Predictions of a model fitted to DFT (not simulated directly)

La0.56Si0.44O1.5N0.15 glass / ML-HSE (remark: a learned potential made the glass) / estimated band gap including tail states 4.9 eV
Ra3LaAlTiO8 [Pc], temperature: 300 / ML-r²SCAN / Tr(κL)/3 of the isotopically pure material at 300 K (BTE, r2SCAN functional) 1.0 W m⁻¹ K⁻¹